Estimates for ideal, clean interfaces

Pd3S(111) [Cmcm]/La10Si8O3(10-10) [P6/mmm] junction by surrogate r2SCAN+rVV10 -> work of separation 3.31 J/m²
Tl(0001) on TiSi2(111) (C49 structure) by surrogate r2SCAN+rVV10 (remark: this method has passed no lab check, and failed one on pairs that react) -> work of separation 1.15 J/m²
V3Si(110) [Pm-3n]/CeO2(110) [Fm-3m] junction by surrogate r2SCAN+rVV10 (remark: this method failed a lab check: work of separation) -> work of separation 3.46 J/m²
Fm-3m Pd(111) on Pm-3m NdHg(100) by surrogate r2SCAN+rVV10 -> work of separation 3.95 J/m²
NbAs2(001) [C2/m]/Ti6O(10-10) [P-31c] junction by surrogate r2SCAN+rVV10 -> work of separation 4.45 J/m²
P4/mmm MnIr(110) on P63/mmc K3Sb(10-10) by surrogate r2SCAN+rVV10 (remark: this method failed a lab check: work of separation) -> work of separation 1.22 J/m²
MoSe2(0001) [P6_3/mmc]/Bi2O3(010) [P2_1/c] junction by surrogate r2SCAN+rVV10 -> work of separation 0.25 J/m²
ZrMo2(100) [Fd-3m]/AuZn(111) [Pm-3m] junction by surrogate r2SCAN+rVV10 -> work of separation 3.72 J/m²
As(0001) [R-3m]/TiAl3(101) [I4/mmm] junction by surrogate r2SCAN+rVV10 -> work of separation 1.85 J/m²
Sc5Si3(0001) [P6_3/mcm]/Bi2Te3(0001) [R-3m] junction by surrogate r2SCAN+rVV10 (remark: this method failed a lab check: work of separation) -> work of separation 2.08 J/m²
4H SiC(11-20)/FeP2(010) [Pnnm] junction by surrogate r2SCAN+rVV10 -> work of separation 3.07 J/m²
W5Si3(100) [I4/mcm]/LaOF(101) [P4/nmm] junction by surrogate r2SCAN+rVV10 (remark: this method failed a lab check: work of separation) -> work of separation 1.29 J/m²
TiN(001) deposited on B-terminated aluminium diboride-structured ZrB2(0001) by surrogate r2SCAN+rVV10 (remark: this method has passed no lab check, and failed one on pairs that react) -> work of separation 2.79 J/m²
TiIr3(100) [Pm-3m]/Hf5Si3(10-10) [P6_3/mcm] junction by surrogate r2SCAN+rVV10 -> work of separation 6.04 J/m²
Ta(110) deposited on FeB-structured TiSi(110) by surrogate r2SCAN+rVV10 (remark: this method has passed no lab check, and failed one on pairs that react) -> work of separation 3.61 J/m²
BaF2(110) [Fm-3m]/P(010) [Cmce] junction by surrogate r2SCAN+rVV10 -> work of separation 0.27 J/m²
CoB(210) [Pnma]/PrCd(110) [Pm-3m] junction by surrogate r2SCAN+rVV10 -> work of separation 2.95 J/m²
Nd2O2Se(01-11) [P-3m1]/BaBr2(101) [Pnma] junction by surrogate r2SCAN+rVV10 -> work of separation 0.55 J/m²
MoP(10-11) [P-6m2]/Ga(100) [Cmce] junction by surrogate r2SCAN+rVV10 -> work of separation 2.45 J/m²
TaB2(10-12) [P6/mmm]/AuSn(0001) [P6_3/mmc] junction by surrogate r2SCAN+rVV10 -> work of separation 2.87 J/m²
Au(110) [Fm-3m]/SiO2(100) [I-42d] junction by surrogate r2SCAN+rVV10 (remark: this method failed a lab check: work of separation) -> work of separation 1.6 J/m²
Nb4AlC3(0001) [P6_3/mmc]/GaN(111)B [F-43m] junction by surrogate r2SCAN+rVV10 (remark: this method failed a lab check: work of separation) -> work of separation 4.55 J/m²
HfMo2(100) [Fd-3m]/K2Se3(010) [Cmc2_1] junction by surrogate r2SCAN+rVV10 (remark: this method failed a lab check: work of separation) -> work of separation 3.35 J/m²
SrTl(110) [Pm-3m]/SrBi2Ta2O9(110) [Cmc2_1] junction by surrogate r2SCAN+rVV10 (remark: this method failed a lab check: work of separation) -> work of separation 1.74 J/m²
ThTe(110) [Pm-3m]/BeS(110) [F-43m] junction by surrogate r2SCAN+rVV10 (remark: this method failed a lab check: work of separation) -> work of separation 0.64 J/m²
Sb(01-15) [R-3m]/SiO2(101) [I-42d] junction by surrogate r2SCAN+rVV10 (remark: this method failed a lab check: work of separation) -> work of separation 1.13 J/m²
Ti3Al(0001) [P6_3/mmc]/Ba2ZnN2(001) [I4/mmm] junction by surrogate r2SCAN+rVV10 (remark: this method failed a lab check: work of separation) -> work of separation 1.4 J/m²
Fm-3m BaF2(110) on C2/m SrBi2O4(100) by surrogate r2SCAN+rVV10 -> work of separation 0.39 J/m²
PrScO3(100) [Pnma]/LiBr(100) [Fm-3m] junction by surrogate r2SCAN+rVV10 -> work of separation 0.65 J/m²
Pt(100) [Fm-3m]/BiScO3(010) [Cc] junction by surrogate r2SCAN+rVV10 (remark: this method failed a lab check: work of separation) -> work of separation 1.78 J/m²
Ti2GaN(0001) [P6_3/mmc]/TaRu(110) [P4/mmm] junction by surrogate r2SCAN+rVV10 -> work of separation 5.32 J/m²
YGe3(010) [Cmcm]/PtGe2(110) [Pnnm] junction by surrogate r2SCAN+rVV10 -> work of separation 2.34 J/m²